## O2 Po1 Sm2 in No. 164
ML-hybrid DFT (HSE06) results
electronic contribution to the dielectric constant: 6.58

## Ba1 Bi1 In1 La1 O6 in No. 1
ML-hybrid DFT (HSE06) results
electronic contribution to the dielectric constant: 5.08

## La1 Lu3 O6 in No. 36
ML-r2SCAN+U and HSE06 results
electronic contribution to the dielectric constant: 3.89

## Cu2NF in R-3m
ML-hybrid DFT (HSE06) results
electronic contribution to the dielectric constant: 5.64

## GaSeF in P3m1
ML-hybrid DFT (HSE06) results
electronic contribution to the dielectric constant: 4.32

## Ca1 Cd3 Se4 in No. 65
ML-r2SCANh results
electronic contribution to the dielectric constant: 7.47

## NaPbB5O9 in P21/c
ML-hybrid DFT (HSE06) results
electronic contribution to the dielectric constant: 2.81

## P2S5 in C2
ML-r2SCAN and r2SCAN+rVV10 results
electronic contribution to the dielectric constant: 4.89

## As9 Bi7 O24 in No. 1
ML-hybrid DFT (HSE06) results
electronic contribution to the dielectric constant: 4.50

## Cu2 In1 S3 Sb1 Se1 in No. 1
ML-hybrid DFT (HSE06) results
electronic contribution to the dielectric constant: 8.6

## Ca1 Cr1 Ge2 Mo1 N2 O7 in No. 8
ML-DFT (r2SCAN) results
ion-clamped dielectric constant (r²SCAN): 5.74

## AcLaV2O8 in P-1
ML-DFT (r2SCAN) results
ion-clamped dielectric constant (r²SCAN): 4.02

## MnV(PO4)2F2 in P-1
ML-r2SCAN+U and HSE06 results
electronic contribution to the dielectric constant: 4.03

## N6 Nd1 Pr1 W2 in No. 7
ML-r2SCANh results
electronic contribution to the dielectric constant: 10.1

## Ba1 O6 Os1 Ru1 Y1 in No. 1
ML-HSE06, on the structure from r2SCAN+U results
optical dielectric constant ε_∞ calculated with HSE06: 6.66

## Cu1 Rb1 S3 Ti1 in No. 11
ML-hybrid DFT (HSE06) results
electronic contribution to the dielectric constant: 6.76